Surrogate-model predictions

crystal	theory	remark	W_sep [J/m²]
hexagonal YSi2(10-10) grown on orthorhombic IrSi(101)	ML-estimated r2SCAN+rVV10	-	2.62
tetragonal YB4(100) grown on SnSe(100) (Pnma)	ML-estimated r2SCAN+rVV10	this method failed a lab check: work of separation	1.19
face-centered cubic Au(110) grown on hexagonal YB2(10-11)	ML-estimated r2SCAN+rVV10	-	2.78
P6/mmm NbB2(0001) on P21212 Pd7Se4(110)	ML-estimated r2SCAN+rVV10	-	4.05
interface between La(111) and CuAl2-structured Ta2Si(101)	ML-estimated r2SCAN+rVV10	this method has passed no lab check, and failed one on pairs that react	2.94
palmierite-type Ba3V2O8(01-12) grown on cubic Li2Te(110)	ML-estimated r2SCAN+rVV10	-	0.65
cubic ZnGa2O4(110) grown on rhombohedral double perovskite Ba2BiSbO6(11-20)	ML-estimated r2SCAN+rVV10	-	1.94
rutile-type IrO2(101) grown on rhombohedral NdAlO3(0001)	ML-estimated r2SCAN+rVV10	this method failed a lab check: work of separation	2.08